formula  symmetry  case  theory  remark  transition level above valence band (+1/0) [eV]
Al4CO4  Cmc21  Mg on Al's site  ML-DD-RSH-CAM  further charges may be stable  1.0
AlGa₂Sb₃  Cc, no. 9  antisite Sb on the Ga sublattice (Sb_{Ga})  ML-r2SCAN+rVV10 with HSE06 band edges  further charges may be stable  0.8
CuSc5Se8  F-43m  Sc on Cu's site  ML-r2SCAN with HSE06 band edges  further charges may be stable  1.7
Cs₂UO₂(P₂O₇)  Pmmn, no. 59  O-site Cl (Cl_{O})  ML-r2SCAN with HSE06 band edges  further charges may be stable  2.6
silver orthothioantimonite  P2₁2₁2₁, no. 19  antisite Ag on the S sublattice (Ag_{S})  ML-HSE06  further charges may be stable  1.3
KNaScNbO₅  P4/nmm, no. 129  O vacancy (V_{O})  ML-r2SCAN with HSE06 band edges  further charges may be stable  3.9
silver aluminium diselenide  I-42d, no. 122  H in an interstitial position (Hᵢ)  ML-DD-RSH-CAM  further charges may be stable  1.8
K2BaP4O12  I-4  La on Ba's site  ML-HSE06  further charges may be stable  6.6
BaZn₂As₂  Pnma, no. 62  As vacancy (V_{As})  ML-DD-RSH-CAM  further charges may be stable  0.6
BaGa2Si3O10  P21/m  Sr on Ba's site  ML-HSE06  further charges may be stable  0.6
LiBSe₂  P-4m2, no. 115  B self-interstitial (Bᵢ)  ML-r2SCAN+rVV10 with HSE06 band edges  further charges may be stable  1.4
titanium(IV) oxide  Fm-3m, no. 225  Ti-site Fe (Fe_{Ti})  ML-HSE06  further charges may be stable  0.5
SnSeS  P3m1, no. 156  Sn vacancy (V_{Sn})  ML-r2SCAN+rVV10 with HSE06 band edges  further charges may be stable  0.6
Ag2CuPO4  P4/nmm  N on O's site  ML-r2SCAN+rVV10 with HSE06 band edges  further charges may be stable  0.1
Cs₂SnO₂  P-1, no. 2  Cs-site Ba (Ba_{Cs})  ML-r2SCAN+rVV10 with HSE06 band edges  further charges may be stable  2.0
LuVO4  I41/amd  Zr on Lu's site  ML-HSE06  further charges may be stable  3.7
L-Mg₂NF  -  Mg-site Zn (Zn_{Mg})  ML-HSE06  further charges may be stable  0.5
AgGaO2  Pna21  Cl on O's site  ML-r2SCAN with HSE06 band edges  further charges may be stable  1.7
ZnBeSe₂  I-42d, no. 122  Zn-site Fe (Fe_{Zn})  ML-r2SCAN with HSE06 band edges  further charges may be stable  0.6
Cu₂HgSiSe₂S₂  Fmm2, no. 42  Se-site I (I_{Se})  ML-HSE06  further charges may be stable  1.3
Zn₂Al₂O₅  P-4m2, no. 115  antisite Al on the O sublattice (Al_{O})  ML-r2SCAN with HSE06 band edges  further charges may be stable  3.3
RaInSnH  P3m1  interstitial In  ML-r2SCAN with HSE06 band edges  further charges may be stable  0.7
V₂OCl₄  Pmmn, no. 59  vanadium self-interstitial  ML-r2SCAN with HSE06 band edges  further charges may be stable  2.2
K₂NaTlSn₂O₆  Cm, no. 8  Sn vacancy (V_{Sn})  ML-r2SCAN with HSE06 band edges  further charges may be stable  0.7